1. YGaS₃ in C2/c, no. 15: ML-HSE06 electronic dielectric constant 5.3
2. AgZn₃AlS₅ in P1, no. 1: ML-HSE06 electronic dielectric constant 5.2
3. Li7VO6 in R3: ML-r2SCANh electronic dielectric constant 3.4
4. lead uranate (PbUO₄) in Pbcm, no. 57: ML-r²SCAN electronic dielectric constant 5.4
5. NaB3N in P-3m1: ML-r²SCAN electronic dielectric constant 4.9
6. Sr₂Zn₂Bi₂O in P6₃/mmc, no. 194: ML-HSE06 electronic dielectric constant 11
7. Sr₂LuReO₆ in R3̄m, no. 166: ML-r²SCAN electronic dielectric constant 6.4
8. La₃MnAlS₇ in P6₃, no. 173: ML-r2SCANh electronic dielectric constant 6.1